According to ML-r2SCAN+rVV10, C2/m HgCdO2(010) on P-43m Cu3TaS4(100) (remark: this method failed a lab check) has a work of separation of 0.85 J/m².

According to ML-r2SCAN+rVV10, an orthorhombic lanthanum borate (011)/orthorhombic platinum tetrafluoride (010) stack (remark: this method failed a lab check) has a work of separation of 1.07 J/m².

According to ML-r2SCAN+rVV10, a face-centered cubic aluminum (100)/tetragonal copper gallium sulfide (110) stack (remark: this method failed a lab check) has a work of separation of 0.92 J/m².

According to ML-r2SCAN+rVV10, an orthorhombic molybdenum trioxide (100)/scheelite-type calcium tungstate (001) stack (remark: this method failed a lab check) has a work of separation of 0.31 J/m².

According to ML-r2SCAN+rVV10, a cubic copper(I) chloride (110)/monoclinic cobalt monogermanide (001) stack (remark: this method failed a lab check) has a work of separation of 1.57 J/m².

According to ML-r2SCAN+rVV10, an orthorhombic platinum dioxide (010)/hexagonal magnesium (0001) stack (remark: this method failed a lab check) has a work of separation of 5.38 J/m².

At the ML-r2SCAN+rVV10 level, Pnma IrGe(011) on Cmcm ZrSi2(001), fit 3 (remark: this method failed a lab check) shows a work of separation of 2.68 J/m².

According to ML-r2SCAN+rVV10, a B1 lithium hydride (100)/CaF2-type nickel disilicide (110) stack (remark: this method failed a lab check) has a work of separation of 0.65 J/m².

At the ML-r2SCAN+rVV10 level, R-3 ZnGeO3(0001) on R-3m CaCN2(01-12) (remark: this method failed a lab check) shows a work of separation of 0.96 J/m².

According to ML-r2SCAN+rVV10, a rhombohedral barium hexafluorotitanate (10-10)/stannite-type silver zinc tin sulfide (103) stack (remark: this method failed a lab check) has a work of separation of 0.34 J/m².

At the ML-r2SCAN+rVV10 level, a cubic sodium selenide (111)/monoclinic Ag2SiS3 (001) stack (remark: this method failed a lab check) shows a work of separation of 0.57 J/m².

According to ML-r2SCAN+rVV10, a tetragonal Hf5Te4 (110)/rhombohedral Bi3Se4 (0001) stack (remark: this method failed a lab check) has a work of separation of 0.79 J/m².

According to ML-r2SCAN+rVV10, a tetragonal niobium phosphide (103)/body-centered cubic tantalum (110) stack (remark: this method failed a lab check) has a work of separation of 4.25 J/m².

According to ML-r2SCAN+rVV10, a monoclinic Pd7Se2 (001)/tetragonal Ag2BaGeS4 (001) stack (remark: this method failed a lab check) has a work of separation of 1.31 J/m².

According to ML-r2SCAN+rVV10, Fm-3m PbSe(110) on P-43m Cu3TaS4(110), fit 2 (remark: this method failed a lab check) has a work of separation of 0.72 J/m².

According to ML-r2SCAN+rVV10, a cubic zinc selenide (110)/tetragonal digallium pentatelluride (101) stack, lattice match 2 (remark: this method failed a lab check) has a work of separation of 0.35 J/m².

According to ML-r2SCAN+rVV10, Im-3m W(110) on R-3c Fe2O3(01-12) (remark: this method failed a lab check) has a work of separation of 3.09 J/m².

At the ML-r2SCAN+rVV10 level, a tetragonal SrGa4 (103)/tetragonal titanium hydride (112) stack, lattice match 3 (remark: this method failed a lab check) shows a work of separation of 1.63 J/m².

At the ML-r2SCAN+rVV10 level, a rhombohedral bismuth (01-12)/trigonal hafnium diselenide (0001) stack (remark: this method failed a lab check) shows a work of separation of 0.33 J/m².

At the ML-r2SCAN+rVV10 level, Pm-3m ZrIr3(111) on C2/c BiO2(111) (remark: this method failed a lab check) shows a work of separation of 3.46 J/m².

According to ML-r2SCAN+rVV10, a tetragonal Ta3B2 (111)/rhombohedral Ti5Al2C3 (0001) stack (remark: this method failed a lab check) has a work of separation of 4.84 J/m².

According to ML-r2SCAN+rVV10, a B2 HoHg (110)/hexagonal ruthenium (0001) stack (remark: this method failed a lab check) has a work of separation of 3.61 J/m².

At the ML-r2SCAN+rVV10 level, a tetragonal PdHg (110)/trigonal GST (0001) stack (remark: this method failed a lab check) shows a work of separation of 0.83 J/m².

At the ML-r2SCAN+rVV10 level, Imma BaAg2(011) on Pbcm CaNb2O4(011) (remark: this method failed a lab check) shows a work of separation of 1.28 J/m².